glassy B9Co73Cr13Si5 | ML-r2SCAN meta-GGA (remark: a learned potential made the glass) | density (d): 8.09 g/cm^3
Ge6Se50Te44 glass | ML-r2SCAN+rVV10 (remark: a learned potential made the glass) | density (d): 5.03 g/cm^3
amorphous As20Ge2Te53Se25 | ML-r2SCAN+rVV10 (remark: a learned potential made the glass) | density (d): 5.20 g/cm^3
amorphous Hf55Li40Mo5 oxide | ML-r2SCAN+rVV10 (remark: a learned potential made the glass) | density (d): 7.36 g/cm^3
Si0.58K0.22B0.2O1.57 glass | ML-r2SCAN+rVV10 (remark: a learned potential made the glass) | density (d): 2.16 g/cm^3
amorphous Hf70Mg19Al11 oxide | ML-r2SCAN+rVV10 (remark: a learned potential made the glass) | density (d): 8.11 g/cm^3
amorphous Hf59Al41 oxynitride with 33% N | ML-r2SCAN+rVV10 (remark: a learned potential made the glass) | density (d): 7.65 g/cm^3
Si0.54Zr0.46O2 glass | ML-r2SCAN+rVV10 (remark: a learned potential made the glass) | density (d): 3.62 g/cm^3
Hf0.82Al0.12La0.06OxNy glass (N/(N+O) = 0.24) | ML-r2SCAN+rVV10 (remark: a learned potential made the glass) | density (d): 8.96 g/cm^3
Zr0.49Ta0.27Ba0.24O1.895 glass | ML-r2SCAN+rVV10 (remark: a learned potential made the glass) | density (d): 6.11 g/cm^3
amorphous Si61Ca28Co11 oxynitride with 47% N | ML-r2SCAN+rVV10 (remark: a learned potential made the glass) | density (d): 3.07 g/cm^3
La0.78B0.15Ca0.07OxNy glass (N/(N+O) = 0.13) | ML-r2SCAN+rVV10 (remark: a learned potential made the glass) | density (d): 5.77 g/cm^3
glassy La24Mo69P7 | ML-r2SCAN meta-GGA (remark: a learned potential made the glass) | density (d): 8.24 g/cm^3
glassy Ti19Zr81 | ML-r2SCAN meta-GGA (remark: a learned potential made the glass) | density (d): 6.23 g/cm^3
In0.53Bi0.4W0.07O1.605 glass | ML-r2SCAN+rVV10 (remark: a learned potential made the glass) | density (d): 7.60 g/cm^3
As10Ge25Se59Si6 glass | ML-r2SCAN+rVV10 (remark: a learned potential made the glass) | density (d): 4.18 g/cm^3
amorphous Ag45Se36Te19 | ML-r2SCAN+rVV10 (remark: a learned potential made the glass) | density (d): 7.02 g/cm^3
B0.59Ti0.41O1.705 glass | ML-r2SCAN+rVV10 (remark: a learned potential made the glass) | density (d): 2.80 g/cm^3
Ge10Sb3Te87 glass | ML-r2SCAN+rVV10 (remark: a learned potential made the glass) | density (d): 5.63 g/cm^3
amorphous Sb44Zn37Ga19 oxide | ML-r2SCAN+rVV10 (remark: a learned potential made the glass) | density (d): 5.86 g/cm^3
Zn0.59B0.41O1.205 glass | ML-r2SCAN+rVV10 (remark: a learned potential made the glass) | density (d): 4.19 g/cm^3
Si0.69B0.21Hf0.05Li0.05O1.82 glass | ML-r2SCAN+rVV10 (remark: a learned potential made the glass) | density (d): 2.45 g/cm^3
La0.5Ba0.5O1.25 glass | ML-r2SCAN+rVV10 (remark: a learned potential made the glass) | density (d): 5.71 g/cm^3
amorphous Hf46Cu38Al16 oxide | ML-r2SCAN+rVV10 (remark: a learned potential made the glass) | density (d): 7.60 g/cm^3
amorphous Ni56Fe27Ta17 | ML-r2SCAN meta-GGA (remark: a learned potential made the glass) | density (d): 10.75 g/cm^3
Al0.48Ta0.42Te0.05Si0.05O1.97 glass | ML-r2SCAN+rVV10 (remark: a learned potential made the glass) | density (d): 5.60 g/cm^3
amorphous Te68N32 oxide | ML-r2SCAN+rVV10 (remark: a learned potential made the glass) | density (d): 5.18 g/cm^3
Ge0.77Hf0.23OxNy glass (N/(N+O) = 0.32) | ML-r2SCAN+rVV10 (remark: a learned potential made the glass) | density (d): 5.70 g/cm^3
amorphous La33Sb27Te16Se24 | ML-r2SCAN+rVV10 (remark: a learned potential made the glass) | density (d): 6.03 g/cm^3
glassy B17Fe71Nb12 | ML-r2SCAN meta-GGA (remark: a learned potential made the glass) | density (d): 7.61 g/cm^3
Ge41S10Se49 glass | ML-r2SCAN+rVV10 (remark: a learned potential made the glass) | density (d): 4.30 g/cm^3
Si0.94Lu0.06OxNy glass (N/(N+O) = 0.19) | ML-r2SCAN+rVV10 (remark: a learned potential made the glass) | density (d): 2.78 g/cm^3